Formula & Symmetry & System & Functional & Ionization energy [eV] \\
\hline
ordered AlCuTe$_{0.25}$S$_{1.75}$ & Ccce & (001) face, from the bulk band edges & ML-DFT-r2SCAN & 5.46 \\
SrSbO$_2$Cl & I4/mcm & (100) face, from the bulk band edges & ML-DFT-HSE06 & 5.95 \\
Sc2GaN3 & C2/c & (010) surface, from the bulk band edges & ML-DFT-HSE06 & 4.21 \\
La2W2SiO9 & C2/m & (010) surface, from the bulk band edges & ML-DFT-r2SCAN & 4.50 \\
CaTiTeO6 & P21/c & (010) surface, from the bulk band edges & ML-DFT-HSE06 & 8.57 \\
Cu$_2$MgZrO$_4$ & P2/m & (100) face, from the bulk band edges & ML-DFT-r2SCAN & 4.77 \\
La$_2$CdO$_4$ & Cmce & (001) face, from the bulk band edges & ML-DFT-HSE06 & 5.62 \\
Gd$_9$H$_6$CoAs$_6$O$_2$ & C2/m & (100) face, from the bulk band edges & ML-r2SCAN+rVV10 & 3.47 \\
ordered RuSe$_{0.5}$Te$_{1.5}$ & P2$_1$ & (001) face, from the bulk band edges & ML-DFT-HSE06 & 5.30 \\
La2MnZrO6 & P21/c & (010) surface, from the bulk band edges & ML-r2SCAN+U & 4.85 \\
Cs$_2$CoSiTe$_4$ & Fddd & (010) face, from the bulk band edges & ML-DFT-HSE06 & 4.57 \\
Co$_5$O$_8$ & C2/m & (100) face, from the bulk band edges & ML-DFT-r2SCAN & 5.68 \\
CeNbO$_4$ & P3m1 & (11-20) face, from the bulk band edges & ML-DFT-HSE06 & 4.82 \\
Ga$_7$Al$_7$BiAs$_{13}$ & R3 & (02-21) face, from the bulk band edges & ML-DFT-HSE06 & 5.31 \\
CsSi$_3$O$_6$(OH) & P-1 & (001) face, from the bulk band edges & ML-DFT-HSE06 & 6.97 \\
K$_3$ScF$_6$ & P2$_1$/c & (10-1) face, from the bulk band edges & ML-DFT-HSE06 & 9.28 \\
Ba$_3$MgRu$_2$O$_9$ & Cm & (010) face, from the bulk band edges & ML-DFT-HSE06 & 5.97 \\
CuSiTe4AsSe9 & P-1 & (110) surface, from the bulk band edges & ML-DFT-r2SCAN & 5.31 \\
In2GeSe5 & P-1 & (010) surface, from the bulk band edges & ML-DFT-HSE06 & 6.32 \\
ZnGeTeO6 & P321 & (0001) surface, from the bulk band edges & ML-DFT-r2SCAN & 7.70 \\
NiNb$_2$O$_6$ & P4$_2$/mnm & (110) face, from the bulk band edges & ML-DFT-HSE06 & 8.39 \\
SrHf(VS$_4$)$_2$ & C2/m & (31-1) face, from the bulk band edges & ML-DFT-r2SCAN & 6.55 \\
Sr2YAlS5 & Cmc21 & (010) surface, from the bulk band edges & ML-DFT-r2SCAN & 6.74 \\
Ba$_6$GaN$_5$ & P6$_3$/mcm & (10-12) face, from the bulk band edges & ML-DFT-r2SCAN & 1.92 \\